At the ML-r²SCAN with HSE06 band edges level, a v_Al center in orthorhombic LiAlAs4 (F222) (optimal growth conditions for forming the defect) (remark: further charges may be stable) shows an E_form (EF at midgap) of 2.03 eV.